Compound	Symmetry	Method	Result
WPdSeS3	P3	ML-HSE06 hybrid DFT	optical refractive index 3.03
V4Cr6Co3Si2Au5	P-6m2	ML-r2SCAN meta-GGA	maximum ρλ over the transport axes 53 ×10⁻¹⁶ Ω m²
Ir₅Zn₄Bi	P4/mmm	ML-r2SCAN meta-GGA	minimum unscreened ħω_p over polarizations 4.15 eV
F23Mg6V3N16	Im-3m	ML-r2SCAN meta-GGA	V/N 13.2 Å³ per atom
Sb₂Sn	P6₃/mmc	ML-r2SCAN meta-GGA	imaginary part of the interband dielectric function at 1 eV 65
MoSnAl	Amm2	ML-r2SCAN meta-GGA	spectral reflectance R(λ) at 550 nm 44.4 %
KBa2(N3)5	P2/c	ML-r2SCAN meta-GGA	cohesive energy Ec 4.55 eV atom⁻¹
Mg₄PtAg	P4/mmm	ML-r2SCAN meta-GGA	V/N 19.2 Å³ per atom